Estimates, from a fitted model

For each compound: ML-estimated bulk modulus [gigapascals]; ML-estimated enthalpy of formation [eV/atom]
Y<sub>2</sub>Al<sub>2</sub>BaO<sub>7</sub>: 150 -3.7
GaOF: 130 -2.6
Y3Sc5O12: 170 -3.9
CoS<sub>4</sub>: 46 -0.34
TiKSi<sub>2</sub>O<sub>6</sub>: 90 -3.1
BaNd2O4: 100 -3.5
Cs<sub>3</sub>Er<sub>2</sub>I<sub>21</sub>Sn<sub>6</sub>: 13 -0.9
CuRh<sub>0.87</sub>Mn<sub>0.13</sub>O<sub>2</sub> (No. 166): 170 -0.9